Surrogate-model predictions

crystal & functional & remark & result \\
\hline
film of body-centered tetragonal In(101) on tetragonal CuGaTe$_{2}$(103) & ML-r2SCAN+rVV10 & this method failed a lab check: work of separation & separation work 0.83 J/m² \\
film of cubic ScPt$_{3}$(100) on hexagonal Hf$_{3}$Al$_{3}$C$_{5}$(0001) & ML-r2SCAN+rVV10 & - & separation work 4.53 J/m² \\
film of trigonal HfTe$_{2}$(0001) on α-Ga(100) & ML-r2SCAN+rVV10 & - & separation work 0.46 J/m² \\
film of cubic YSe(100) on rutile IrO$_{2}$(101) & ML-r2SCAN+rVV10 & - & separation work 3.33 J/m² \\
film of hexagonal SrCuAs(10$\bar{1}$0) on trigonal Ag$_{2}$BaS$_{2}$(10$\bar{1}$1) & ML-r2SCAN+rVV10 & - & separation work 0.99 J/m² \\
P63/mmc LiO(10-10) on Fm-3m MgO(100) & ML-r2SCAN+rVV10 & - & separation work 0.94 J/m² \\
film of CrB-type TaB(010) on fluorite-type HgF$_{2}$(111) & ML-r2SCAN+rVV10 & this method failed a lab check: work of separation & separation work 4.13 J/m² \\
film of tetragonal TiAl$_{3}$(101) on cubic NaCl(100) & ML-r2SCAN+rVV10 & this method failed a lab check: work of separation & separation work 0.29 J/m² \\
film of trigonal Sb$_{2}$Te(0001) on bcc Cr(111) & ML-r2SCAN+rVV10 & - & separation work 2.46 J/m² \\
zircon-type YVO$_{4}$(100) with an Al$_{3}$Sc(111) overlayer & ML-r2SCAN+rVV10 & this method failed a lab check: a work of adhesion's change between two substrates & ideal work of separation (W$_{sep}$) 1.1 J/m² \\
Tl(0001) on Nb2O5(110) (B-type pentoxide structure) & ML-r2SCAN+rVV10 & this method failed a lab check: a work of adhesion's change between two substrates & ideal work of separation (W$_{sep}$) 0.63 J/m² \\
film of fcc Au(100) on cubic Ti$_{2}$C(110) & ML-r2SCAN+rVV10 & - & separation work 4.76 J/m² \\
P41212 Ti5Si4(101) on Pm-3m MgAg(110) & ML-r2SCAN+rVV10 & - & separation work 2.26 J/m² \\
film of hexagonal MgTe(11$\bar{2}$0) on monoclinic LaNbO$_{4}$(010) & ML-r2SCAN+rVV10 & - & separation work 0.83 J/m² \\
Sc(0001) on Li-ended LiAlO2(101) (γ-LiAlO2 structure) & ML-r2SCAN+rVV10 & this method failed a lab check: a work of adhesion's change between two substrates & ideal work of separation (W$_{sep}$) 1.26 J/m² \\
film of hexagonal Nb$_{3}$S$_{4}$(10$\bar{1}$0) on Td-WTe$_{2}$(001) & ML-r2SCAN+rVV10 & - & separation work 1.04 J/m² \\
I222 Ag2BaSnS4(001) on Pnnm RuSb2(010) & ML-r2SCAN+rVV10 & - & separation work 0.57 J/m² \\
film of fcc Al(111) on C40 NbGe$_{2}$(0001) & ML-r2SCAN+rVV10 & - & separation work 2.87 J/m² \\
film of cementite-type Cr$_{3}$C(010) on tetragonal ScVO$_{4}$(101) & ML-r2SCAN+rVV10 & this method failed a lab check: work of separation & separation work 2.34 J/m² \\
film of tetragonal ZrSiS(001) on rhombohedral Fe$_{2}$O$_{3}$(10$\bar{1}$1) & ML-r2SCAN+rVV10 & this method failed a lab check: work of separation & separation work 0.59 J/m² \\
film of TaN(11$\bar{2}$0) [P$\bar{6}$2m] on rhombohedral CuRhO$_{2}$(01$\bar{1}$2) & ML-r2SCAN+rVV10 & this method failed a lab check: work of separation & separation work 2.45 J/m² \\
Pd(111) on Ti-ended Ti2GaC(0001) (211 MAX structure) & ML-r2SCAN+rVV10 & this method has passed no lab check, and failed one on pairs that react & ideal work of separation (W$_{sep}$) 5.54 J/m² \\
film of cubic RuAl(100) on cubic NaCl(100) & ML-r2SCAN+rVV10 & this method failed a lab check: work of separation & separation work 0.88 J/m² \\
film of tetragonal CrO$_{2}$(110) on hexagonal VB$_{2}$(10$\bar{1}$2) & ML-r2SCAN+rVV10 & - & separation work 3.88 J/m² \\